Surrogate-model predictions

formula & symmetry & case & theory & result \\
\hline
ordered Hf₀.₅Zr₀.₅O₂ & Pc, no. 7 & Al(Hf)–As(Zr) pair, compositionally ordered alloy & estimated HSE06 hybrid DFT & binding energy (positive if they attract) (Fermi level at mid-gap) 0.53 eV \\
tetragonal germania & - & P(O)–Naᵢ pair & surrogate HSE06 hybrid DFT & binding energy (positive if they attract) (Fermi level at the valence band's top) -1.14 eV \\
gallium(III) nitride (GaN) & - & Ba(Ga)–Clᵢ pair & surrogate HSE06 hybrid DFT & binding energy (positive if they attract) (Ba_Ga(-1) + Cl_i(-1) → Ba_Ga–Cl_i(-2)) 0.22 eV \\
InGaZnO4 & P2/m & Sc on In's site next to W on Ga's site, an ordered alloy & estimated HSE06 hybrid DFT & binding energy (positive if they attract) (Fermi level at the conduction band's bottom) 0.06 eV \\
monoclinic zirconium dioxide & - & Crᵢ–Oᵢ pair & ML-estimated HSE06 hybrid DFT & binding energy (positive if they attract) (Cr_i(+1) + O_i(-2) → Cr_i–O_i(-1)) 0.75 eV \\
hafnon (hafnium orthosilicate) & - & O(Hf)–Sn(Hf) pair & ML-predicted HSE06 hybrid DFT & binding energy (positive if they attract) (between neutral defects) 0.25 eV \\
zinc-blende ZnS & - & Ti(Zn)–Niᵢ pair & ML-estimated HSE06 hybrid DFT & binding energy (positive if they attract) (Ti_Zn(+2) + Ni_i(+1) → Ti_Zn–Ni_i(+3)) -0.95 eV \\
bixbyite yttria & - & Te(O)–V(O) pair & surrogate HSE06 hybrid DFT & binding energy (positive if they attract) (Te_O(0) + v_O(+2) → Te_O–v_O(+2)) 1.37 eV \\
silicon (Si) & - & P(Si)–Niᵢ pair & ML-estimated HSE06 hybrid DFT & binding energy (positive if they attract) (P_Si(+1) + Ni_i(0) → P_Si–Ni_i(+1)) -0.08 eV \\
monoclinic hafnia & - & Sn(Hf)–Hᵢ pair & ML-HSE06 hybrid DFT & binding energy (positive if they attract) (between neutral defects) 1.13 eV \\
copper(I) oxide (Cu₂O) & Pn3̄m, no. 224 & N(O)–V(O) pair & ML-estimated HSE06 hybrid DFT & binding energy (positive if they attract) (between neutral defects) 0.08 eV \\
CuAu-I ordered In₀.₅Ga₀.₅As & P4̄m2, no. 115 & Cl(As)–Nb(In) pair, compositionally ordered alloy & ML-estimated HSE06 hybrid DFT & binding energy (positive if they attract) (between neutral defects) 0.57 eV \\
h-boron nitride & P6₃/mmc, no. 194 & Al(B)–F(N) pair & surrogate HSE06 hybrid DFT & binding energy (positive if they attract) (Al_B(-2) + F_N(0) → Al_B–F_N(-2)) 3.04 eV \\
disilicon dinitride oxide (Si₂N₂O) & Cmc2₁, no. 36 & Zr(Si)–Liᵢ pair & estimated HSE06 hybrid DFT & binding energy (positive if they attract) (Fermi level at mid-gap) 0.35 eV \\
rutile SnO2 & P42/mnm & Be on Sn's site next to interstitial vanadium (V, which isn't a vacancy) & ML-HSE06 hybrid DFT & binding energy (positive if they attract) (between neutral defects) 6.17 eV \\
hexagonal lanthana & - & C(La)–N(O) pair & surrogate HSE06 hybrid DFT & binding energy (positive if they attract) (C_La(+1) + N_O(+2) → C_La–N_O(+3)) 1.55 eV \\